A fitted model's guesses for known or invented materials:

crystal  theory  grain-boundary segregation free energy ΔG_seg [eV]
Cu with Br in solid solution (850 K)  ML-r²SCAN  -1.10
H in Cu at 900 K  ML-r²SCAN  -0.19
Pd with Te in solid solution (850 K)  ML-r²SCAN  -0.50
Ni with Br in solid solution (550 K)  ML-r²SCAN  -1.27
W with Tl in solid solution (550 K)  ML-r²SCAN  -1.90
Cu with Au in solid solution (700 K)  ML-r²SCAN  -0.32
Ta with H in solid solution (450 K)  ML-r²SCAN  -0.63
Ta with Hg in solid solution (600 K)  ML-r²SCAN  -0.50
Co with Te in solid solution (650 K)  ML-r²SCAN  -0.85
Pt with C in solid solution (800 K)  ML-r²SCAN  -0.32
Cu with Ca in solid solution (850 K)  ML-r²SCAN  -1.33
Al with Tl in solid solution (800 K)  ML-r²SCAN  -0.74
Ir with I in solid solution (850 K)  ML-r²SCAN  -1.76
Mo solute in hcp Co at 850 K  ML-r²SCAN  -0.25
Mo with Al in solid solution (450 K)  ML-r²SCAN  -0.25
Ni with Bi in solid solution (850 K)  ML-r²SCAN  -1.14
Ta with Na in solid solution (850 K)  ML-r²SCAN  -0.99
Ru in hcp Co at 700 K  ML-r²SCAN  -0.20
Rh with B in solid solution (600 K)  ML-r²SCAN  -1.18
Mg in Mo at 650 K  ML-r²SCAN  -0.51
Pt solute in hcp Co at 400 K  ML-r²SCAN  -0.25
Cl in Au at 700 K  ML-r²SCAN  -0.52
Ta with B in solid solution (900 K)  ML-r²SCAN  -2.53
Co in Pt at 800 K  ML-r²SCAN  0.05
Ni with Ca in solid solution (600 K)  ML-r²SCAN  -1.62
Mg in Cu at 700 K  ML-r²SCAN  -0.45
Cu with Li in solid solution (400 K)  ML-r²SCAN  -0.28
Ir with Li in solid solution (600 K)  ML-r²SCAN  -0.37
Br in Cu at 550 K  ML-r²SCAN  -1.14
Mo with La in solid solution (400 K)  ML-r²SCAN  -2.13
Sc in Rh at 600 K  ML-r²SCAN  -0.47
Ni with C in solid solution (400 K)  ML-r²SCAN  -0.82